Q: What does ML-r2SCAN meta-GGA give for orthorhombic Ru₃PdIn₄ (Pmmm, #47)?
A: The interband ε2 (1 eV) is 20.2.

Q: What does ML-r2SCAN meta-GGA give for tetragonal ScIn₇Co₆Pt₄Au₅ (P4/mmm, #123)?
A: The volume is 16.6 Å³/atom.

Q: What does ML-r2SCAN+rVV10 give for NaGd4S5 (Immm)?
A: The states at Fermi level with spin-orbit coupling is 0.337 per eV per atom.

Task: estimate the ML-r2SCAN and r2SCAN+rVV10 result for triclinic Au₂Si₂O₅(OH)₄ (P1, #1).
Answer: electronic polarisability 19.7 Å³ per formula unit

Task: estimate the ML-r2SCAN meta-GGA result for orthorhombic HfSO₄ (Pnma, #62).
Answer: r2SCAN gap without the coupling 4.51 eV

Q: What does ML-r2SCAN meta-GGA give for tetragonal SrTiGaFe₂ (I4̄m2, #119)?
A: The daylight through a 10 nm film is 25.6 %.

Task: estimate the ML-r2SCAN meta-GGA result for monoclinic Ba₂Pt₃Rh₂ (C2/m, #12).
Answer: width of hyperbolic range 0.000 eV

Q: What does ML-r2SCAN+rVV10 give for rhombohedral CsDyTe₂ (R3̄m, #166)?
A: The hole mass (in the ab plane) is 0.35 m_e.